film of P42/nmc ZrO2(001) on I4/mmm Ca2ZnN2(001)
functional: ML-r2SCAN+rVV10
minimum distance across the interface d_min: 2.25 Å

film of F-43m BAs(110) on Cmcm CaPtO3(110)
functional: ML-r2SCAN+rVV10
minimum distance across the interface d_min: 1.38 Å

film of P4/mmm FePt(101) on F-43m GaSb(100)
functional: ML-r2SCAN+rVV10
minimum distance across the interface d_min: 2.50 Å

Pnnm CaCl2(100) on R-3m Bi2Te2Se(0001)
functional: ML-r2SCAN+rVV10
minimum distance across the interface d_min: 3.52 Å

film of F-43m BAs(110) on Pbca ZnSb(100)
functional: ML-r2SCAN+rVV10
minimum distance across the interface d_min: 2.20 Å

Pnma NdScO3(001) on P63/mmc Ti3Al(10-10)
functional: ML-r2SCAN+rVV10
minimum distance across the interface d_min: 1.97 Å

film of Fm-3m NaCl(100) on R-3m KPrTe2(0001), fit 3
functional: ML-r2SCAN+rVV10
minimum distance across the interface d_min: 3.12 Å

film of P-4m2 Ga2AsP(100) [zincblende (110)] on I-42d CaGeN2(001)
functional: ML-r2SCAN+rVV10
minimum distance across the interface d_min: 1.88 Å

film of P63/mmc MnTe(0001) on P63mc ZnS(10-10) [4H polytype]
functional: ML-r2SCAN+rVV10
minimum distance across the interface d_min: 2.61 Å

Cmc21 Ag2GeS3(110) on P4mm BaTiO3(100)
functional: ML-r2SCAN+rVV10
minimum distance across the interface d_min: 1.94 Å

R3m GeTe(11-20) on Pm-3m BaSnO3(110)
functional: ML-r2SCAN+rVV10
minimum distance across the interface d_min: 1.88 Å

film of Pm-3m CoAl(100) on R3m MoS2(0001)
functional: ML-r2SCAN+rVV10
minimum distance across the interface d_min: 2.17 Å

film of I4/mmm Bi2O2Se(101) on Fm-3m BaO(100)
functional: ML-r2SCAN+rVV10
minimum distance across the interface d_min: 2.25 Å

Fd-3m Ti2C(100) on I-42d SiO2(100)
functional: ML-r2SCAN+rVV10
minimum distance across the interface d_min: 1.89 Å

P-421c Pd4Se(001) on C2/m Ga2O3(100)
functional: ML-r2SCAN+rVV10
minimum distance across the interface d_min: 2.22 Å

film of Pm-3m BaMoO3(111) on P-3m1 Li2CeN2(0001)
functional: ML-r2SCAN+rVV10
minimum distance across the interface d_min: 2.00 Å

film of Pm-3m CsPbBr3(100) on Cmcm ScGe(001)
functional: ML-r2SCAN+rVV10
minimum distance across the interface d_min: 2.69 Å

film of Pm-3m PrCd(100) on Cmc21 SrBi2Ta2O9(110)
functional: ML-r2SCAN+rVV10
minimum distance across the interface d_min: 2.26 Å

film of P21/c Co2Al9(001) on R-3 ZnSnF6(01-12)
functional: ML-r2SCAN+rVV10
minimum distance across the interface d_min: 1.78 Å

film of P-4m2 InGaP2(100) [zincblende (110)] on Pm-3m VTc(111)
functional: ML-r2SCAN+rVV10
minimum distance across the interface d_min: 2.26 Å

film of F-43m GaP(100) on Im-3m W(110)
functional: ML-r2SCAN+rVV10
minimum distance across the interface d_min: 2.42 Å

film of P42/nmc Nb4O5(100) on Cmc21 K2S3(100)
functional: ML-r2SCAN+rVV10
minimum distance across the interface d_min: 2.33 Å

film of Pm-3m Rb3AuO(110) on F-43m AlP(110)
functional: ML-r2SCAN+rVV10
minimum distance across the interface d_min: 3.36 Å

film of F-43m InP(110) on Cmce BaB2Se6(001)
functional: ML-r2SCAN+rVV10
minimum distance across the interface d_min: 2.84 Å